According to ML-r2SCAN, Er2Mg3ZnSe3O13 (P-1) has an electronic contribution to the dielectric constant from r2SCAN of 3.43.
According to ML-HSE06, LaFeF6 (P21/m) has an ε$_∞$ of 2.48.
At the ML-r2SCAN0 level, Ca2 Ge1 O4 (No. 36) shows an ε$_∞$ of 3.31.
According to ML-HSE06, BaPbCl2F2 (P4/nmm) has an ε$_∞$ of 3.41.
According to ML-r2SCANh, Cs1 O2 Sc1 (No. 227) has an ε$_∞$ of 3.21.
At the ML-r2SCAN level, Ca1 O5 Zr2 (No. 63) shows an ε$_∞$ of 3.71.
According to ML-r2SCAN, Cr1 Mn2 Si6 (No. 21) has an electronic contribution to the dielectric constant from r2SCAN of 27.7.
At the ML-r2SCANh level, Ga2S5 (C2) shows an ε$_∞$ of 5.26.
At the ML-r2SCAN level, CaIr(BO3)2 (R-3) shows an ε$_∞$ of 5.09.
According to ML-r2SCAN, Ga2 Mg1 Na4 Se6 (No. 5) has an ε$_∞$ of 4.65.
At the ML-HSE06 level, Ba2 Cr1 Nb1 O6 (No. 12) shows an ε$_∞$ of 4.84.
At the ML-r2SCAN level, ordered K$_{0.5}$Rb$_{0.5}$TlMoWO$_8$ (No. 1) shows an ε$_∞$ of 4.06.
At the ML-HSE06 level, Lu1 Na1 P6 (No. 12) shows an ε$_∞$ of 8.7.
At the ML-PBE0 level, Eu2 O7 Si2 (No. 62) shows an ε$_∞$ of 3.10.
According to ML-r2SCAN+rVV10 and HSE06, Cs2 S2 Zn1 (No. 72) has an ε$_∞$ of 3.74.
According to ML-r2SCAN, RaHfSe3 (Pnma) has an electronic contribution to the dielectric constant from r2SCAN of 8.3.
According to ML-r2SCAN, F33 Ho2 Pr1 Sn6 (No. 19) has an ε$_∞$ of 2.20.
At the ML-r2SCAN and r2SCAN+rVV10 level, Al(OH)$_2$Br·2H$_2$O (No. 15) shows an ε$_∞$ of 2.42.
According to ML-r2SCAN, NiGeO3 (Pc) has an electronic contribution to the dielectric constant from r2SCAN of 4.43.
According to ML-HSE06, Np1 O6 Sr1 Ti1 (No. 163) has an ε$_∞$ of 3.97.
At the ML-PBEsol+U level, Ir1 La1 O6 Pb3 (No. 167) shows an ε$_∞$ of 8.00.
At the ML-r2SCAN level, Rb3CoO3 (C2/m) shows an ε$_∞$ of 3.32.
According to ML-HSE06, ordered K$_{0.75}$Li$_{0.25}$CaGaO$_3$ (No. 57) has an ε$_∞$ of 3.03.
According to ML-r2SCAN and r2SCAN+rVV10, BaLa13ZrP12Br9 (Cc) has an ε$_∞$ of 7.70.
At the ML-r2SCAN level, Li2GaNb2VO10 (I4/m) shows an ε$_∞$ of 4.77.
According to ML-HSE06, ordered LiTa$_{0.75}$Nb$_{0.25}$O$_3$ (No. 146) has an ε$_∞$ of 4.37.
At the ML-r2SCAN and r2SCAN+rVV10 level, Br23 P1 Pb6 Rb2 Zn3 (No. 7) shows an ε$_∞$ of 4.08.
At the ML-HSE06 level, Mg1 O4 Sc2 (No. 63) shows an ε$_∞$ of 3.89.
At the ML-r2SCAN level, H$_{10}$C$_3$N$_6$ (No. 14) shows an electronic contribution to the dielectric constant from r2SCAN of 2.53.
At the ML-r2SCAN level, Na2LiNpBr6 (R3) shows an electronic contribution to the dielectric constant from r2SCAN of 3.14.
At the ML-r2SCAN and r2SCAN+rVV10 level, C$_8$H$_{10}$Li$_4$O$_{13}$ (No. 5) shows an ε$_∞$ of 2.38.
At the ML-r2SCAN level, Ce1 Ni1 Sn1 (No. 216) shows an ε$_∞$ of 27.0.